Within ML-r2SCAN with HSE06 band edges, LaCo5 on Cd2SeTe(001) (remark: this method failed a lab check) is found to have an electron barrier of -0.29 eV.

Within ML-HSE06 + spin-orbit coupling, the Ga0.0625In0.9375As/InSb0.1875As0.8125 heterojunction, (001) orientation, at the in-plane lattice constant of InP (remark: this method failed a lab check) is found to have a hole barrier from the first layer into the second of -0.28 eV.

the (110) Mg3Cd4TeS6 surface (Imm2) (from the bulk band edges) was studied in ML-DFT-HSE06, where its ionization potential equals 6.13 eV.

Within ML-DFT-r2SCAN, LaTcO2(O2) (P21/m) is found to have a shear modulus of 50 GPa.